Surrogate-model predictions

| formula | functional | ideal work of separation (W_sep) [J/m^2] |
|---|---|---|
| zirconium disulfide (0001) deposited on MgPdF6(0001) | ML-r2SCAN+rVV10 | 0.28 |
| lanthanum lutetium oxide (100) deposited on silver selenate (011) | ML-r2SCAN+rVV10 | 1.39 |